Estimated by a model fitted to DFT

When K2PdCl4(100) on AgAlSe2(101) is calculated with ML-estimated r2SCAN+rVV10, the work per unit area to separate the interface into two free surfaces is 0.23 J/m^2.
When NiTiO3(0001) on Li3P(10-10) is calculated with ML-estimated r2SCAN+rVV10, the work per unit area to separate the interface into two free surfaces is 1.69 J/m^2.
When Pm-3m YPd3(110) on Fm-3m Rb2SnCl6(110) is calculated with ML-estimated r2SCAN+rVV10 (remark: this method failed a lab check: work of separation), the work per unit area to separate the interface into two free surfaces is 1.54 J/m^2.
We ran ML-estimated r2SCAN+rVV10 on MoP(0001) on CuAu(101) and found that its work per unit area to separate the interface into two free surfaces is 3.7 J/m^2.
When TaRu(101) on cubic ZrO2(110) is calculated with ML-estimated r2SCAN+rVV10 (remark: this method failed a lab check: work of separation), the work per unit area to separate the interface into two free surfaces is 2.56 J/m^2.
When ScSi(001) on Sm2O2S(0001) is calculated with ML-estimated r2SCAN+rVV10 (remark: this method failed a lab check: work of separation), the work per unit area to separate the interface into two free surfaces is 1.29 J/m^2.
When monoclinic BiVO4(010) on Cu2ZnGeS4(001) is calculated with ML-estimated r2SCAN+rVV10, the work per unit area to separate the interface into two free surfaces is 0.77 J/m^2.
When ThTe(110) on Pd4Se(100) is calculated with ML-estimated r2SCAN+rVV10, the work per unit area to separate the interface into two free surfaces is 3.56 J/m^2.
When ZrRh3(111) on tetragonal YSi2(001) is calculated with ML-estimated r2SCAN+rVV10, the work per unit area to separate the interface into two free surfaces is 3.92 J/m^2.
We ran ML-estimated r2SCAN+rVV10 on BiFeO3(11-20) on WS2(0001) and found that its work per unit area to separate the interface into two free surfaces is 0.35 J/m^2.
When TaNi2(001) on Cu2ZnSnSe4(001) is calculated with ML-estimated r2SCAN+rVV10 (remark: this method failed a lab check: work of separation), the work per unit area to separate the interface into two free surfaces is 2.68 J/m^2.
We ran ML-estimated r2SCAN+rVV10 on Pnma Cr3C(011) on P63/mmc Mg(10-10) and found that its work per unit area to separate the interface into two free surfaces is 2.89 J/m^2.
We ran ML-estimated r2SCAN+rVV10 on R-3m Ti8C5(01-15) on Im-3m Nb(100) and found that its work per unit area to separate the interface into two free surfaces is 3.53 J/m^2.
When Cmcm CrB(111) on Fm-3m Pd(111) is calculated with ML-estimated r2SCAN+rVV10, the work per unit area to separate the interface into two free surfaces is 4.08 J/m^2.
We ran ML-estimated r2SCAN+rVV10 on Pd4Se(100) on VIr3(110) and found that its work per unit area to separate the interface into two free surfaces is 4.46 J/m^2.
We ran ML-estimated r2SCAN+rVV10 on Cu2SnTe3(121) on Tc(10-11) and found that its work per unit area to separate the interface into two free surfaces is 2.66 J/m^2.
When SrNbO3(101) on orthorhombic CaSnO3(010) is calculated with ML-estimated r2SCAN+rVV10 (remark: this method failed a lab check: work of separation), the work per unit area to separate the interface into two free surfaces is 3.08 J/m^2.
We ran ML-estimated r2SCAN+rVV10 on Nb6C5(11-1) on ErSb(100) and found that its work per unit area to separate the interface into two free surfaces is 2.02 J/m^2.
When Sr3V2O8(01-15) on SnO(001) is calculated with ML-estimated r2SCAN+rVV10, the work per unit area to separate the interface into two free surfaces is 0.4 J/m^2.
We ran ML-estimated r2SCAN+rVV10 on DyH2(111) on AuSn(0001) and found that its work per unit area to separate the interface into two free surfaces is 1.97 J/m^2.
We ran ML-estimated r2SCAN+rVV10 on cubic LaAlO3(110) on KF(100) and found that its work per unit area to separate the interface into two free surfaces is 0.51 J/m^2.
When Ag(001) on PdSi(011) (MnP structure) is calculated with ML-estimated r2SCAN+rVV10 (remark: this method has passed no lab check, and failed one on pairs that react), the reversible work per unit area to separate the interface into two free surfaces is 2.19 J/m^2.
We ran ML-estimated r2SCAN+rVV10 on Sr2Sn(001) on NdScO3(100) and found that its work per unit area to separate the interface into two free surfaces is 1.08 J/m^2.
When NbIr(100) on ZnSnO3(11-20) is calculated with ML-estimated r2SCAN+rVV10 (remark: this method failed a lab check: work of separation), the work per unit area to separate the interface into two free surfaces is 3.51 J/m^2.